Surrogate-model predictions

ML-predicted HSE06 predicts that a complex of a single Si atom replacing Ce and Ba substituting for Ce at nearest-neighbour separation in fluorite CeO2 (remark: shallow levels aren't counted) has a transition level above valence band (+1/0) of 0.69 eV. ML-HSE06 gives rhenium in place of one zirconium atom next to a silicon atom occupying a hafnium site in HfZrO4 [Pc] (an ordered alloy) (remark: shallow levels aren't counted) a transition level above valence band (-4/-5) of 5.47 eV. ML-estimated HSE06 gives a F_O substitution paired with an Y atom occupying a Cu site in cuprite (Cu2O) (remark: shallow levels aren't counted) a location of ε(+1/0) above the valence band edge of 1.81 eV. ML-estimated HSE06 predicts that Cl at an interstitial site in the first coordination shell of one Ga atom in place of a host In atom in cubic In2O3 (remark: shallow levels aren't counted) has a +2/+1 charge-state transition energy above the VBM of 0.14 eV. ML-HSE06 predicts that the Li_Al-Y_Al complex in α-Al2O3 (remark: shallow levels aren't counted) has a ε(+1/0) above the valence band maximum of 0.83 eV. ML-estimated HSE06 gives a single Ga vacancy and substitutional Cd on the Ga site side by side in cubic GaSb (remark: shallow levels aren't counted) a transition level above valence band (-1/-2) of 0.22 eV. ML-estimated HSE06 predicts that Se on Si's site next to interstitial O in SiGe, ordered as zinc blende (the real alloy is random) (remark: shallow levels aren't counted) has a transition level for +1/0 relative to the VBM of 0.66 eV. ML-predicted HSE06 gives the Li_Ga-O_i complex in monoclinic Ga2O3 (remark: shallow levels aren't counted) a thermodynamic 0/-1 level above the valence band of 1.85 eV.